Surrogate-model predictions

ML-predicted r2SCAN+rVV10 gives Pmn21 Cu2ZnSiS4(110) on R-3m CuInO2(01-12) a work per unit area to separate the interface into two free surfaces of 0.6 J/m2. ML-predicted r2SCAN+rVV10 gives orthorhombic PdSi(111) covered by tetragonal TaAs(001) a work per unit area to separate the interface into two free surfaces of 4.2 J/m2. ML-predicted r2SCAN+rVV10 gives hexagonal MoSe<sub>2</sub>(0001) covered by orthorhombic FeAl<sub>6</sub>(100) (remark: this method failed a lab check: work of separation) a work per unit area to separate the interface into two free surfaces of 0.6 J/m2. ML-predicted r2SCAN+rVV10 gives P4/nmm LaOCl(001) on I4/mmm Ba2ZnN2(001) a work per unit area to separate the interface into two free surfaces of 0.5 J/m2. ML-predicted r2SCAN+rVV10 gives wurtz-stannite Cu<sub>2</sub>HgSiSe<sub>4</sub>(110) covered by orthorhombic BaCO<sub>3</sub>(001) a work per unit area to separate the interface into two free surfaces of 0.4 J/m2. ML-predicted r2SCAN+rVV10 predicts that tetragonal MoSi<sub>2</sub>(101) covered by hexagonal Hf<sub>2</sub>S(0001) has a work per unit area to separate the interface into two free surfaces of 4.5 J/m2. ML-predicted r2SCAN+rVV10 gives Pm-3m SrMnO3(100) on Pnma BaCO3(101) a work per unit area to separate the interface into two free surfaces of 1.2 J/m2. ML-predicted r2SCAN+rVV10 gives hexagonal MoSe<sub>2</sub>(0001) covered by fcc Ni(100) (remark: this method failed a lab check: work of separation) a work per unit area to separate the interface into two free surfaces of 1.5 J/m2. ML-predicted r2SCAN+rVV10 predicts that cubic CoGa(110) covered by Pu2C3-type Y<sub>2</sub>C<sub>3</sub>(110) has a work per unit area to separate the interface into two free surfaces of 2.6 J/m2. ML-predicted r2SCAN+rVV10 predicts that orthorhombic BaPdS<sub>2</sub>(010) covered by tetragonal TiAl<sub>3</sub>(112) (remark: this method failed a lab check: work of separation) has a work per unit area to separate the interface into two free surfaces of 1.2 J/m2. ML-predicted r2SCAN+rVV10 predicts that tetragonal CsN<sub>3</sub>(100) covered by tetragonal Cr<sub>5</sub>B<sub>3</sub>(112) (remark: this method failed a lab check: work of separation) has a work per unit area to separate the interface into two free surfaces of 1.3 J/m2. ML-predicted r2SCAN+rVV10 predicts that trigonal AlPO<sub>4</sub>(0001) covered by bcc Cs(110) (remark: this method failed a lab check: work of separation) has a work per unit area to separate the interface into two free surfaces of 1.2 J/m2.